Surrogate-model predictions

| Crystal | Space group | System | Method | Remark | Result |
|---|---|---|---|---|---|
| cubic Y2O3 | Ia-3 | As–Ge complex (AsO–GeY) | surrogate HSE06 | - | association energy for (As_{O}-Ge_{Y})[-3] from As_{O}[-1] + Ge_{Y}[-2] (positive = bound) 0.71 eV |
| α-quartz SiO2 | P3221 | Sb diffusing interstitially, q=+5 | ML-r²SCAN | - | migration barrier 1.56 eV |
| WS2 | P63/mmc | Ge migration by the interstitial mechanism, bulk 2H, charge +2 | surrogate r²SCAN | - | migration barrier 1.25 eV |
| C | Fd-3m | La–H complex (La_{C}–H_{i}) | surrogate HSE06 | - | association energy for (La_{C}-H_{i})[-2] from La_{C}[-1] + H_{i}[-1] (positive = bound) -0.54 eV |
| GaN | - | defect pair of a Na interstitial defect and a vanadium interstitial defect | surrogate HSE06 | - | association energy for (Na_{i}-vanadium_{i})[+2] from Na_{i}[+1] + vanadium_{i}[+1] (positive = bound) -0.13 eV |
| monoclinic ZrO2 | - | C–F complex (CZr–FO) | estimated HSE06 | shallow levels aren't counted | transition level (+1/-1) below Ec 1.22 eV |
| zinc-blende ZnSe | F-43m | O on Se's site next to interstitial Fe | ML-estimated HSE06 | shallow levels aren't counted | double donor level (+2/+1) above Ev 0.5 eV |
| monoclinic HfO2 | P21/c | N on O's site next to Sn on Hf's site | estimated HSE06 | shallow levels aren't counted | triple donor level (+3/+2) below Ec 4.29 eV |